# Approximate values from a learned model for materials that may not exist

ML-r²SCAN run on IrCaP [I4_1md] finished: predicted band gap = 0.00 eV